## amorphous H55La36Mg9 oxide
ML-r²SCAN+rVV10 results
remark: a learned potential made the glass
formation energy: -2.76 eV atom⁻¹

## amorphous In<sub>0.58</sub>B<sub>0.21</sub>Zr<sub>0.21</sub>O<sub>x</sub>
ML-r²SCAN+rVV10 results
remark: a learned potential made the glass
formation energy: -2.38 eV atom⁻¹

## amorphous Ti86Bi14 oxide
ML-r²SCAN+rVV10 results
remark: a learned potential made the glass
formation energy: -3.08 eV atom⁻¹

## amorphous As49Se51
ML-r²SCAN+rVV10 results
remark: a learned potential made the glass
formation energy: 0.00 eV atom⁻¹

## amorphous hafnium silicon oxynitride (Hf<sub>0.61</sub>Si<sub>0.39</sub>O<sub>1.085</sub>N<sub>0.61</sub>)
ML-r²SCAN+rVV10 results
remark: a learned potential made the glass
formation energy: -2.66 eV atom⁻¹

## amorphous Hf61Ta25Ti14 oxide
ML-r²SCAN+rVV10 results
remark: a learned potential made the glass
formation energy: -3.49 eV atom⁻¹

## amorphous Si46Hf44Sr10 oxide
ML-r²SCAN+rVV10 results
remark: a learned potential made the glass
formation energy: -3.33 eV atom⁻¹

## amorphous silicon boron oxynitride (Si<sub>0.74</sub>B<sub>0.26</sub>O<sub>1.055</sub>N<sub>0.543</sub>)
ML-r²SCAN+rVV10 results
remark: a learned potential made the glass
formation energy: -2.14 eV atom⁻¹

## amorphous zirconium hafnium boron oxynitride (Zr<sub>0.46</sub>Hf<sub>0.36</sub>B<sub>0.18</sub>O<sub>0.975</sub>N<sub>0.623</sub>)
ML-r²SCAN+rVV10 results
remark: a learned potential made the glass
formation energy: -2.70 eV atom⁻¹

## amorphous Ga30In27Sn23Zn20 oxide
ML-r²SCAN+rVV10 results
remark: a learned potential made the glass
formation energy: -1.80 eV atom⁻¹

## amorphous Si68La32 oxide
ML-r²SCAN+rVV10 results
remark: a learned potential made the glass
formation energy: -3.26 eV atom⁻¹

## amorphous silicon calcium oxynitride (Si<sub>0.89</sub>Ca<sub>0.11</sub>O<sub>0.756</sub>N<sub>0.756</sub>)
ML-r²SCAN+rVV10 results
remark: a learned potential made the glass
formation energy: -1.98 eV atom⁻¹

## amorphous Fe<sub>0.63</sub>B<sub>0.21</sub>Ti<sub>0.1</sub>W<sub>0.06</sub>
ML-r2SCAN results
remark: a learned potential made the glass
formation energy: 0.00 eV atom⁻¹

## amorphous Se<sub>0.45</sub>As<sub>0.42</sub>Sb<sub>0.13</sub>
ML-r²SCAN+rVV10 results
remark: a learned potential made the glass
formation energy: -0.03 eV atom⁻¹

## amorphous Ni<sub>0.71</sub>Cu<sub>0.16</sub>Bi<sub>0.13</sub>
ML-r2SCAN results
remark: a learned potential made the glass
formation energy: 0.18 eV atom⁻¹

## amorphous Si76Y14Ni10 oxynitride with 47% N
ML-r²SCAN+rVV10 results
remark: a learned potential made the glass
formation energy: -2.08 eV atom⁻¹

## amorphous Te<sub>0.35</sub>Ge<sub>0.34</sub>S<sub>0.23</sub>Bi<sub>0.08</sub>
ML-r²SCAN+rVV10 results
remark: a learned potential made the glass
formation energy: -0.07 eV atom⁻¹

## amorphous Ga39Sn33Se28 oxide
ML-r²SCAN+rVV10 results
remark: a learned potential made the glass
formation energy: -1.69 eV atom⁻¹

## amorphous indium gallium boron oxide (Ga/(In+Ga+B) = 0.11, B/(In+Ga+B) = 0.1)
ML-r²SCAN+rVV10 results
remark: a learned potential made the glass
formation energy: -1.88 eV atom⁻¹

## amorphous hafnium aluminum silicon oxynitride (Hf<sub>0.61</sub>Al<sub>0.26</sub>Si<sub>0.13</sub>O<sub>0.748</sub>N<sub>0.748</sub>)
ML-r²SCAN+rVV10 results
remark: a learned potential made the glass
formation energy: -2.47 eV atom⁻¹

## amorphous gallium-selenium (20 at.% Ga and 80 at.% Se)
ML-r²SCAN+rVV10 results
remark: a learned potential made the glass
formation energy: -0.23 eV atom⁻¹

## amorphous Fe<sub>0.62</sub>P<sub>0.22</sub>Co<sub>0.1</sub>B<sub>0.06</sub>
ML-r2SCAN results
remark: a learned potential made the glass
formation energy: -0.12 eV atom⁻¹

## amorphous Hf46Si27Nb27 oxide
ML-r²SCAN+rVV10 results
remark: a learned potential made the glass
formation energy: -3.24 eV atom⁻¹

## amorphous Ta<sub>0.76</sub>Nb<sub>0.16</sub>Si<sub>0.08</sub>O<sub>x</sub>
ML-r²SCAN+rVV10 results
remark: a learned potential made the glass
formation energy: -2.99 eV atom⁻¹

## amorphous Y<sub>0.54</sub>W<sub>0.46</sub> (ρ = 2.397 g/cm³)
ML-r²SCAN+rVV10 results
remark: a learned potential made the glass
formation energy: 0.47 eV atom⁻¹

## amorphous Co65Ta20Zr15 oxide
ML-r²SCAN+rVV10 results
remark: a learned potential made the glass
formation energy: -2.44 eV atom⁻¹

## amorphous Si64La27Zr9 oxide
ML-r²SCAN+rVV10 results
remark: a learned potential made the glass
formation energy: -3.27 eV atom⁻¹

## amorphous HfZrSiO<sub>x</sub> (Hf:Zr:Si = 51:34:15)
ML-r²SCAN+rVV10 results
remark: a learned potential made the glass
formation energy: -3.58 eV atom⁻¹

## amorphous Se<sub>0.59</sub>Mg<sub>0.28</sub>In<sub>0.13</sub>
ML-r²SCAN+rVV10 results
remark: a learned potential made the glass
formation energy: -0.94 eV atom⁻¹

## amorphous hafnium yttrium oxynitride (Hf<sub>0.55</sub>Y<sub>0.45</sub>O<sub>1.645</sub>N<sub>0.087</sub>)
ML-r²SCAN+rVV10 results
remark: a learned potential made the glass
formation energy: -3.69 eV atom⁻¹

## amorphous Zn<sub>0.81</sub>Mg<sub>0.12</sub>Sn<sub>0.07</sub>O<sub>x</sub>
ML-r²SCAN+rVV10 results
remark: a learned potential made the glass
formation energy: -1.71 eV atom⁻¹

## amorphous Te<sub>0.57</sub>Si<sub>0.32</sub>Sb<sub>0.11</sub>
ML-r²SCAN+rVV10 results
remark: a learned potential made the glass
formation energy: 0.03 eV atom⁻¹